Compound & Space group & Case & Theory & Remark & Result \\
\hline
NiGaV$_{3}$S$_{8}$ & R3m, no. 160 & at 300 K & ML-r²SCAN & - & frequency below which heat is carried (90%) 107 cm-1 \\
Ni$_{2}$SnGeB$_{4}$O$_{12}$ & R$\bar{3}$, no. 148 & at 300 K & ML-r²SCAN & - & median speed (heat carriers) 4.13 km/s \\
Sr$_{2}$Au$_{15}$Fe$_{2}$ & R$\bar{3}$m, no. 166 & - & ML-r²SCAN & - & states at Fermi level with spin-orbit coupling 0.399 per eV per atom \\
MgTi2Co2Ni2Al & P-4m2 & - & ML-r²SCAN & - & lowest plasma frequency 3.08 eV \\
SrIr$_{4}$GaSn$_{2}$ & R$\bar{3}$m, no. 166 & - & ML-r²SCAN & - & plasmonic quality −ε1/ε2 at 633 nm 0.11 \\
ZrSnO$_{4}$ & Pmn2$_{1}$, no. 31 & (111) slab & ML-r²SCAN & - & estimated gap at face 2.61 eV \\
La3Mg3IrAu2 & P-62m & - & ML-r²SCAN & - & spin polarisation of current 2 % \\
Pt$_{4}$Rh$_{3}$Ge$_{2}$ & C2/m, no. 12 & - & ML-r²SCAN & - & reflectance (450 nm) 59.5 % \\
Sc2MnCu5Si8P15 & P63/mmc & - & ML-r²SCAN & - & volume 17.2 Å³ per atom \\
Zn$_{2}$Pt$_{3}$Si & P6$_{3}$/mmc, no. 194 & - & ML-r²SCAN & - & resistivity times mean free path along best axis 11.8 ×10⁻¹⁶ Ω m² \\
Na$_{2}$CdH$_{4}$ & Pnma, no. 62 & - & ML-r2SCAN with spin–orbit coupling & - & r2SCAN gap with the coupling 3.91 eV \\
Y$_{6}$Ge$_{2}$As$_{3}$Se & C2/m, no. 12 & - & ML-r²SCAN & - & interband ε2 (1.25 eV) 12.1 \\
NiOsCu$_{4}$ & P6$_{3}$/m, no. 176 & - & ML-r²SCAN & probably metallic, and in good metals electrons carry most of the heat & minimum lattice thermal conductivity 1.06 W/(m K) \\
Ta$_{5}$Cr$_{15}$P$_{12}$ & Fmmm, no. 69 & - & ML-r²SCAN & - & highest phonon frequency 470 cm-1 \\
Tm2CuAl4O10 & P21/c & - & ML-r2SCAN shifted to the HSE06 gap & 4f levels left out & estimated onset above band gap 0.058 eV \\
SrCuUO$_{6}$ & P312, no. 149 & - & ML-r²SCAN & - & vibrational free energy (50 K) 60.4 meV/atom \\